Estimates for ideal, clean interfaces

Compound	Method	Remark	Result
SnS$_2$(0001) (P-3m1)/K$_2$UO$_4$(001) (I4/mmm) interface	estimated r²SCAN+rVV10	-	ideal work of separation (W$_{sep}$) 0.3 J/m^2
Co$_2$FeAl(100) (Fm-3m)/Cu$_2$CdSnS$_4$(001) (I-42m) interface	estimated r²SCAN+rVV10	this method failed a lab check: work of separation	ideal work of separation (W$_{sep}$) 2.4 J/m^2
CuGaS$_2$(110) (I-42d)/HfO$_2$(001) (P4$_2$/nmc) interface	estimated r²SCAN+rVV10	-	ideal work of separation (W$_{sep}$) 0.9 J/m^2
Sr(111) on PtCoO$_2$(01−12)	estimated r²SCAN+rVV10	this method has passed no lab check, and failed one on pairs that react	separation work 2.4 J/m^2